Pt<sub>8</sub>Sn<sub>2</sub>Ni (Pm-3m, #221) was studied in ML-DFT (r2SCAN), where its states at Fermi level equals 0.61 per eV per atom.

TaNa<sub>2</sub>Sb<sub>2</sub> (P-3m1, #164) was studied in ML-DFT (PBEsol), where its states at Fermi level equals 0.568 per eV per atom.